ML estimates for known or invented materials (not calculations)

When the (11-20) surface of BeS [P63mc] (from the bulk band edges) is calculated with ML-DFT-HSE06, the valence band maximum below the vacuum level is 7.00 eV. When 64.6HfO2-29.6SiO2-5.8Ta2O5 glass (mol%) is calculated with ML-r2SCAN+rVV10 (remark: a learned potential made the glass), the density ρ is 7.12 g/cm3. We ran ML-DFT-r2SCAN on amorphous SiO2/HfO2 with a mixed-oxide dipole layer (75% W, 25% Eu) (remark: a learned potential made the glass; this method failed a lab check; the HfO2 is largely crystalline) and found that its Vt shift is -0.247 V. When amorphous Sr49Si45Ta6 oxynitride with 32% N is calculated with ML-DFT-HSE06 (remark: a learned potential made the glass), the predicted band gap including tail states is 3.81 eV.